Values estimated by a neural network for known or invented materials (not simulated directly).

C13H10ClN3OS [P-1] was studied in ML-DFT-r2SCAN, where its band gap pressure coefficient equals -93 meV/GPa. K3NaZnP14 [P1] was studied in ML-r2SCAN+rVV10, where its band gap pressure coefficient equals -68 meV/GPa. Within ML-r2SCAN+rVV10, C14H14Ni2I2Bi4 [P-1] is found to have a band gap pressure coefficient of -90 meV/GPa. C10H7NiS [P-1] was studied in ML-r2SCAN+rVV10, where its band gap pressure coefficient equals -35 meV/GPa. BiTaO4 [C2/c] was studied in ML-DFT-r2SCAN, where its band gap pressure coefficient equals -11 meV/GPa. CsGaTe2 [C2/m] was studied in ML-DFT-r2SCAN, where its band gap pressure coefficient equals -80 meV/GPa. Cs5Ti4Ag2Se2Cl13 [P-1] was studied in ML-DFT-r2SCAN, where its band gap pressure coefficient equals -18 meV/GPa. Within ML-DFT-r2SCAN, ZnInBSeS3 [P1] is found to have a band gap pressure coefficient of 70 meV/GPa. Ca4Mn12P9N3O52 [P-1] was studied in ML-r2SCAN+U, where its band gap pressure coefficient equals 9 meV/GPa. BaPdBiO6 [P312] was studied in ML-DFT-r2SCAN, where its band gap pressure coefficient equals 1 meV/GPa. Tb4FeNS6 [P63mc] was studied in ML-DFT-r2SCAN (remark: 4f levels left out), where its band gap pressure coefficient equals -32 meV/GPa. Within ML-DFT-r2SCAN, La6Y4O15 [P-3m1] is found to have a band gap pressure coefficient of 4 meV/GPa. Lu2SiCOF4 [P-1] was studied in ML-DFT-r2SCAN, where its band gap pressure coefficient equals 11 meV/GPa. Within ML-r2SCAN+rVV10, Zn2Ag2O5 [P31m] is found to have a band gap pressure coefficient of 2 meV/GPa. SrVCl6 [Fm-3m] was studied in ML-r2SCAN+U, where its band gap pressure coefficient equals -27 meV/GPa. Ra2SrCaTe4 [P2/m] was studied in ML-r2SCAN+rVV10, where its band gap pressure coefficient equals -67 meV/GPa. C12H15Cl2CoN4O [P-1] was studied in ML-r2SCAN+rVV10, where its band gap pressure coefficient equals -33 meV/GPa. Within ML-DFT-r2SCAN, Sr5CaO6 [C2/m] is found to have a band gap pressure coefficient of -7 meV/GPa. Within ML-r2SCAN+U, CeB2O4Br [Pbca] is found to have a band gap pressure coefficient of -1 meV/GPa. BaZn2Ni4S7 [Cm] was studied in ML-DFT-r2SCAN, where its band gap pressure coefficient equals -28 meV/GPa. Within ML-DFT-r2SCAN, CaFe6F12 [P1] is found to have a band gap pressure coefficient of 3 meV/GPa. Gd3Ti8BeBi3O25 [P1] was studied in ML-r2SCAN+U, where its band gap pressure coefficient equals -10 meV/GPa. Within ML-r2SCAN+U, Mg4VSn2GeO12 [P-1] is found to have a band gap pressure coefficient of 2 meV/GPa. BaCaMgN2O8 [P42nm] was studied in ML-DFT-r2SCAN, where its band gap pressure coefficient equals -17 meV/GPa. Within ML-DFT-r2SCAN, SrSi(AsO4)2 [C2/m] is found to have a band gap pressure coefficient of 41 meV/GPa. S2MnO5 [P-1] was studied in ML-r2SCAN+U, where its band gap pressure coefficient equals -27 meV/GPa. SrMg2P2 [P-3m1] was studied in ML-DFT-r2SCAN, where its band gap pressure coefficient equals -19 meV/GPa. Ca2GeF8 [C2/m] was studied in ML-DFT-r2SCAN, where its band gap pressure coefficient equals 50 meV/GPa. CaSbAsF12 [Pna21] was studied in ML-r2SCAN+rVV10, where its band gap pressure coefficient equals -26 meV/GPa. Be2SrWO6 [I4/m] was studied in ML-DFT-r2SCAN, where its band gap pressure coefficient equals 11 meV/GPa. AcLu2Mo2O10H3 [C2/m] was studied in ML-r2SCAN+U, where its band gap pressure coefficient equals -15 meV/GPa. Within ML-DFT-r2SCAN, Nd5O2NSe4 [C2/m] (remark: 4f levels left out) is found to have a band gap pressure coefficient of -22 meV/GPa.